ML estimates (not first-principles results):

Task: estimate the ML-DD-RSH-CAM result for Cl on O's site in MgCO3 (R-3c) (remark: further charges may be stable).
Answer: transition level above valence band (+1/0) 6.59 eV

Task: estimate the ML-r2SCAN with HSE06 band edges result for Sr on Cs's site in CsVO2Cl2 (Pnma) (remark: further charges may be stable).
Answer: transition level above valence band (+1/0) 2.70 eV